Q: What does ML-r2SCAN+rVV10 give for the (312) Li2BeSiTe4 surface in No. 82?
A: The ionization potential is 5.4 eV.

Q: What does ML-r2SCAN+rVV10 give for the (110) surface of BaSe2N6 in Cmcm?
A: The ionization potential is 5.9 eV.

Task: estimate the ML-r²SCAN result for the (111) surface of LaPuO2Br2 in P4mm.
Answer: ionization potential 3.4 eV

Q: What does ML-r2SCAN+rVV10 give for the (131) surface of CsNa3Ga4Se6 in C2/m?
A: The ionization potential is 4.5 eV.

Task: estimate the ML-r²SCAN result for the (102) surface of Mg2HgZnS4 in I-42m.
Answer: ionization potential 6.4 eV

Task: estimate the ML-r²SCAN result for the (11-22) Mg6Co2O9 surface in No. 162.
Answer: ionization potential 4.4 eV

Task: estimate the ML-r²SCAN result for the (011) BiTa29N50 surface in No. 38.
Answer: ionization potential 5.6 eV

Q: What does ML-r²SCAN give for the (100) Al2Ta4O15 surface in No. 14?
A: The ionization potential is 7.2 eV.